Output of a DFT surrogate for known or invented materials

ML-r2SCAN+rVV10 with HSE06 band edges run on SrF2(111) [Fm-3m]/HfSe2(0001) [P-3m1] heterojunction finished: valence offset (film less substrate) = -3.46 eV